Estimates, from a fitted model

# ML-estimated electrical resistivity [μΩ cm]; ML-estimated atomic volume [Å³]; ML-estimated formation enthalpy [eV/atom]; ML-estimated Young modulus [GPa]; ML-estimated melting point [K]
Na2Mg0.85Cd0.15Pb is 347, 28.3, -0.24, 30.6, 780
Al3Pt [Pm-3m, no. 221] is 33.6, 15.31, -0.66, 162, 1500
Er3.85Pr0.15In0.98Ge4Ru2 is 174, 19.85, -0.79, 138, 1700
Tl2Al3 [P6_3/mmc, no. 194] is 23.4, 22.2, 0.09, 34.8, 630
Zr6NO is 138, 17.95, -1.30, 162, 2100
Cr3Co4 [Immm, no. 71] is 59, 11.42, 0.01, 249, 1500
ErInC0.05Cu1.95 is 24.4, 17.56, -0.38, 117, 1400
Fe3Sr0.8P0.2 is 128, 16.62, 0.00, 100, 1400
Hf2.85Zr0.15SnC2 [P6_3/mmc, no. 194] is 31.0, 15.60, -0.95, 269, 2800
KNi2Se0.8Te1.2 is 227, 22.3, -0.55, 41.8, 1100
ScC2 is 22.9, 11.40, -0.29, 149, 2300
Yb3Sm2Fe4Ge12 is 183, 18.06, -0.53, 127, 1300
MoP1.4Sb0.6 [C2/m, no. 12] is 81, 16.74, -0.39, 247, 1600
BaCo2Sb2 is 81, 22.9, -0.47, 83, 1400
NbRh2 is 47.8, 14.88, -0.43, 302, 2000
HfZrMoNbC4 is 108, 11.66, -0.77, 443, 3100
CCd3Co is 79, 16.32, 0.25, 114, 980
PrNi2Rh2C is 68, 14.03, -0.43, 164, 1500
Ti3GaN is 70, 13.65, -1.09, 250, 2000
La2Nb8As4Pd4Au is 126, 18.21, -0.66, 168, 1800
Zr4Ba2I is 179, 31.7, -0.38, 46.9, 1300
NdNiCo3B is 45.8, 12.92, -0.32, 177, 1500
Fe3NiSi8 is 51, 12.81, -0.30, 221, 1400
Y9As7Ir is 117, 23.4, -1.48, 126, 2200
CsCu2Te3 is 106, 30.3, -0.46, 30.2, 920
Eu2B4Rh7 is 67, 13.44, -0.63, 222, 1900
Pt6Zn5 [C2/c, no. 15] is 9.5, 14.63, -0.48, 178, 1500
Cs3Ca2Eu3Fe16As16 is 340, 19.88, -0.54, 84, 1400
NaTb2Ni2Te6Se2 is 119, 25.7, -0.87, 48.3, 1200
BaGe2Sc9 [P6/mmm] is 203, 24.0, -0.49, 89, 1700
CeIn4Sb2Au is 79, 26.0, -0.45, 64, 950
Nb0.9Ni0.1As is 225, 17.19, -0.70, 222, 1900